# Output of a DFT surrogate for known or invented materials

Crystal & Symmetry & Method & Remark & Result \\
\hline
LiFe21O32 & C2 & ML-r2SCAN+U+rVV10 & - & effective mass of electrons 4.0 m₀ \\
PrV12Zn3Ga12Ni2 & Cmcm & ML-r2SCAN & 4f levels left out & estimated energy gap 0.00 eV \\
Zn2As2O7 & C2/c & ML-r2SCAN+rVV10 & - & bulk elastic modulus 97 GPa \\
Te impurity in HCP Co at T = 800 K & - & ML-r2SCAN & - & free energy of grain boundary segregation -0.75 eV \\